{"compound": "Zr15Mn12Zn5Ni4Au4", "space_group": "R3m, no. 160", "method": "ML-DFT-r2SCAN", "C12 [GPa]": 66}
{"compound": "C4H8CdF2N8", "space_group": "P21/c, no. 14", "method": "ML-r2SCAN+rVV10", "C12 [GPa]": 20}
{"compound": "K3PdF5", "space_group": "P4/mbm, no. 127", "method": "ML-DFT-r2SCAN", "C12 [GPa]": 24}
{"compound": "LiLaS2", "space_group": "R-3m", "method": "ML-r2SCAN+rVV10", "C12 [GPa]": 37}
{"compound": "KCuThS3", "space_group": "Cc, no. 9", "method": "ML-DFT-r2SCAN", "C12 [GPa]": 23}
{"compound": "Sc3AgRh7Au", "space_group": "Amm2, no. 38", "method": "ML-DFT-r2SCAN", "C12 [GPa]": 141}
{"compound": "Sr2Ru3Ni", "space_group": "Pnma", "method": "ML-DFT-r2SCAN", "C12 [GPa]": 67}
{"compound": "Li5VSi2O8", "space_group": "C2", "method": "ML-r2SCAN+U", "C12 [GPa]": 62}